Within ML-r2SCAN with HSE06 band edges, ZrCr2 deposited on Si (110), with interfacial Te (remark: this method failed a lab check) is found to have an electron barrier of 0.27 eV.
Within ML-r2SCAN and r2SCAN+rVV10, tetragonal Ga3Tc3AgSb5Te2 (space group I4) is found to have a static dielectric constant of 36.2.
trigonal Rb2Sb2F11 (space group P3_2) was studied in ML-r2SCAN+U, where its hole mass equals 28.0 m_e.
Within ML-HSE06, orthorhombic Tl2BiInI6 (space group Pmmn) is found to have an electronic permittivity of 6.32.
Within ML-r²SCAN, a dilute solid solution of gold in fcc metallic silver is found to have a heat of solution from its element of -0.10 eV.
Within ML-r²SCAN, triclinic calcium pyrovanadate (space group P-1) is found to have a static dielectric constant of 11.9.
LiF (100) (Fm-3m) on Cu2O (110) (Pn-3m), fit 2 was studied in ML-r2SCAN+rVV10 with HSE06 band edges, where its valence offset (film less substrate) equals -5.20 eV.
Within ML-r2SCAN+U, the (101) surface of BiVO4 (space group I-42m) is found to have a surface energy of 0.48 J/m2.
monoclinic LaZnAl3 (space group C2/m) was studied in ML-r²SCAN (remark: without LO-TO splitting), where its highest zone-center phonon frequency equals 339 cm-1.
Within ML-r2SCAN+rVV10, the interface between Ag (111) and Ti-ended Ti5Si3 (0001) (remark: this method failed a lab check) is found to have a work of separation of 2.32 J/m².
rhombohedral Ge11V4O24 (space group R3) was studied in ML-HSE06, where its predicted band gap equals 2.51 eV.
orthorhombic LiSn4(PO4)6 (space group Pnn2) was studied in ML-r²SCAN (remark: without LO-TO splitting), where its highest zone-center phonon frequency equals 1215 cm-1.
Cu2S (100) (P4_32_12) on Bi2O2Se (101) (I4/mmm) was studied in ML-r2SCAN+rVV10 with HSE06 band edges, where its valence offset (film less substrate) equals 0.37 eV.
The (10-1) face of monoclinic Pd5Cu (space group C2/m) was studied in ML-r²SCAN, where its work function equals 4.99 eV.
tetragonal Be3GeAs2Se2 (space group P-4m2) was studied in ML-HSE06, where its predicted band gap equals 1.49 eV.
Within ML-PBEsol, cubic ZrPd3 (space group Pm-3m) is found to have a phonon-limited resistivity at 300 K of 12.3 μΩ cm.
HfGa3 deposited on InAlAs2 (001) was studied in ML-r²SCAN, where its interface energy equals 0.75 J/m².
Within ML-HSE06+SOC, the junction between AlAs and GaAs0.1875P0.8125 grown on Al0.5Ga0.5As(001) (remark: this method failed a lab check) is found to have a hole barrier from the first layer into the second of -0.37 eV.
rhombohedral Sr8Hg18Se13O13 (space group R3m) was studied in ML-r2SCAN+U, where its hole mass equals 1.81 m_e.
orthorhombic Y3CuSn5 (space group Cmcm) was studied in ML-r2SCAN, quasi-harmonic to first order, where its mean linear thermal expansion at 300 K by r2SCAN equals 14.6 10⁻⁶/K.
The (105) surface of V7Ni3 (space group P4/mmm) was studied in ML-r²SCAN, where its work function equals 4.53 eV.
monoclinic Al72PoTe71N24 (space group Cm) was studied in ML-r²SCAN, where its predicted band gap equals 1.17 eV.
Within ML-HSE06, cubic HoCu3Sn4O12 (space group Im-3) (remark: 4f levels left out) is found to have a predicted band gap of 0.57 eV.
Ba2InBiTe5 (space group Cmc21) was studied in ML-r2SCAN+rVV10, where its hole mass equals 0.67 m_e.
R-3 CaPtF6(01-12) on I4/mmm CaO2(001) was studied in ML-r2SCAN+rVV10 with HSE06 band edges, where its valence offset (film less substrate) equals -2.32 eV.
The (111) face of cubic La3YO (space group Pm-3m) was studied in ML-r²SCAN, where its work function equals 3.27 eV.
tetragonal Ba3Y8ZnO16 (space group P-4m2) was studied in ML-r²SCAN, where its hole mass equals 2.91 m_e.
Within ML-r²SCAN, orthorhombic Zn2TaSb3 (space group Imm2) is found to have a formation energy of 0.01 eV/atom.
Ni2PdF6 (space group P-31m) was studied in ML-HSE06, where its electronic permittivity equals 2.74.
Within ML-HSE06, trigonal Na4MnMo2F14 (space group P-31m) is found to have an electronic permittivity of 2.03.
amorphous Si0.61B0.3Sr0.09O1.76 was studied in ML-r2SCAN with HSE06's shift (remark: a learned potential made the glass; this method failed a lab check), where its predicted Tauc gap equals 7.24 eV.
Within ML-r²SCAN, rhombohedral Zr2RhAl3 (space group R-3m) is found to have a plasma frequency of 3.72 eV.